ML-r2SCAN+rVV10 gives Ir(001) on LiNbO3(11−20) (lithium niobate structure) (remark: this method failed a lab check) a work of separation W_sep of 1.6 J/m^2.